crystal; symmetry; method; remark; result
Pb3Mg2Se5; R-3m; ML-r2SCAN+rVV10; -; mean electron effective mass 0.26 m_e
Al0.5625Ga0.4375As0.4375P0.5625/GaAs1−xPx (x = 0.875) heterojunction, (001) orientation, at the in-plane lattice constant of GaAs; -; ML-HSE06 + SOC; this method failed a lab check; electron barrier from the first layer into the second 0.0 eV